Machine-learning estimates, not calculations

cubic PdCu3 (111) on cubic ErMg (111); ML-predicted r2SCAN+rVV10; work of separation 3.1 J/m²
cubic Au (110) on cubic Nb3Au (100); ML-predicted r2SCAN+rVV10; work of separation 3.8 J/m²
V2C (111) with a Pd (111) overlayer; ML-predicted r2SCAN+rVV10 (remark: this method has passed no lab check, and failed one on pairs that react); work of separation 4.1 J/m²
tetragonal Ti5Te4 (110) on tetragonal MgH2 (100); ML-predicted r2SCAN+rVV10 (remark: this method failed a lab check: work of separation); work of separation 0.5 J/m²
tetragonal Zr5Te4 (110) on rhombohedral SrCN2 (01-12); ML-predicted r2SCAN+rVV10 (remark: this method failed a lab check: work of separation); work of separation 0.8 J/m²
cubic LaPd3 (111) on trigonal SrSb2O6 (10-11); ML-predicted r2SCAN+rVV10 (remark: this method failed a lab check: work of separation); work of separation 1.7 J/m²
tetragonal Sn (110) on orthorhombic InS (100); ML-predicted r2SCAN+rVV10 (remark: this method failed a lab check: work of separation); work of separation 0.5 J/m²
Pm-3m NiAl(110) on C2/m Nb6C5(110); ML-predicted r2SCAN+rVV10; work of separation 3.1 J/m²
hexagonal MoN (10-10) on hexagonal LaSeF (10-10); ML-predicted r2SCAN+rVV10 (remark: this method failed a lab check: work of separation); work of separation 1.1 J/m²
cubic Nb (100) on cubic Co2FeAl (110); ML-predicted r2SCAN+rVV10; work of separation 4.1 J/m²
hexagonal ZrTe (10-10) on hexagonal YSi2 (10-11); ML-predicted r2SCAN+rVV10; work of separation 0.6 J/m²
tetragonal IrO2 (101) on cubic TiW (100) [bcc (100)]; ML-predicted r2SCAN+rVV10; work of separation 5.3 J/m²
cubic YPt3 (100) on cubic TiNiSn (110); ML-predicted r2SCAN+rVV10 (remark: this method failed a lab check: work of separation); work of separation 4.2 J/m²
MoN (10−11) with a Na (110) overlayer; ML-predicted r2SCAN+rVV10 (remark: this method has passed no lab check, and failed one on pairs that react); work of separation 1.4 J/m²
cubic MnO (100) on tetragonal Ba2OTe (001); ML-predicted r2SCAN+rVV10; work of separation 0.6 J/m²
hexagonal Ho (0001) on rhombohedral Al2O3 (0001); ML-predicted r2SCAN+rVV10 (remark: this method failed a lab check: work of separation); work of separation 2.1 J/m²
Cmcm AgCuS(001) on Fm-3m Na2O(111); ML-predicted r2SCAN+rVV10; work of separation 0.8 J/m²
cubic ZrC (100) on tetragonal MgF2 (101); ML-predicted r2SCAN+rVV10 (remark: this method failed a lab check: work of separation); work of separation 0.6 J/m²
rhombohedral MgPdF6 (01-12) on tetragonal AgInS2 (101); ML-predicted r2SCAN+rVV10; work of separation 0.7 J/m²
trigonal Sb2Te (0001) on tetragonal WSi2 (110); ML-predicted r2SCAN+rVV10; work of separation 1.8 J/m²
Pm-3m FeNi3(111) on Fm-3m Na2O(111); ML-predicted r2SCAN+rVV10 (remark: this method failed a lab check: work of separation); work of separation 0.7 J/m²
orthorhombic Y3Ge4 (001) on cubic Ag (111); ML-predicted r2SCAN+rVV10; work of separation 1.7 J/m²
hexagonal NiSb (10-11) on rhombohedral Y2C (0001); ML-predicted r2SCAN+rVV10; work of separation 2.7 J/m²
Im-3m Ta(110) on R-3 Y6WO12(01-12); ML-predicted r2SCAN+rVV10 (remark: this method failed a lab check: work of separation); work of separation 2 J/m²
cubic NiSi2 (110) on tetragonal InGaSb2 (001) [zincblende (100)]; ML-predicted r2SCAN+rVV10 (remark: this method failed a lab check: work of separation); work of separation 0.8 J/m²
Pd-terminated PdCoO2 (0001) with a Pb (001) overlayer; ML-predicted r2SCAN+rVV10 (remark: this method has passed no lab check, and failed one on pairs that react); work of separation 3.1 J/m²
cubic NdCd (100) on cubic VRh3 (100); ML-predicted r2SCAN+rVV10; work of separation 4.4 J/m²
cubic Cr (110) on cubic CsAu (100); ML-predicted r2SCAN+rVV10 (remark: this method failed a lab check: work of separation); work of separation 1.5 J/m²
cubic LaMg3 (100) on orthorhombic ZrSi2 (001); ML-predicted r2SCAN+rVV10; work of separation 2 J/m²
tetragonal ThOS (001) on tetragonal PrOI (001); ML-predicted r2SCAN+rVV10; work of separation 0.5 J/m²
cubic Na (110) on cubic Mo3Ga (111); ML-predicted r2SCAN+rVV10; work of separation 1.5 J/m²
Pnma FeB(001) on Fm-3m NaCl(100); ML-predicted r2SCAN+rVV10 (remark: this method failed a lab check: work of separation); work of separation 0.4 J/m²